ML-r2SCAN+rVV10 with HSE06 band edges gives the tetragonal HfO2(001)/cubic GaAs(100) interface, coincidence cell 2 a valence offset (film less substrate) of -4.56 eV.

ML-r2SCAN+rVV10 with HSE06 band edges gives Si(N) in tetragonal Ge4H6AgN3 [I-42d] (remark: further charges may be stable) a transition level above valence band (+1/0) of 0.58 eV.

ML-r2SCAN predicts that Ba2Al2Se5 [Pbca] has a hole mass of 2.77 m_e.

ML-r2SCAN+rVV10 gives the cubic YbIn(100)/hexagonal YCuO2(10-10) interface (remark: this method failed a lab check) a work of separation of 1.84 J/m².